Properties predicted by machine learning for possibly hypothetical materials (not simulated directly):

When monoclinic Ba2Br6Mn (P21/c, No. 14) is calculated with ML-r²SCAN+U+rVV10, the electron effective mass is 4.6 m₀.
We ran ML-r²SCAN+rVV10 on orthorhombic H8KN3 (C2221, No. 20) and found that its electron effective mass is 0.51 m₀.
When monoclinic AuO (P21/c, No. 14) is calculated with ML-HSE06 with spin-orbit coupling where it matters, over all directions, the electron effective mass is 0.78 m₀.
When triclinic C28H30ZnF4O8 (P-1, No. 2) is calculated with ML-r²SCAN+rVV10, the electron effective mass is 10.9 m₀.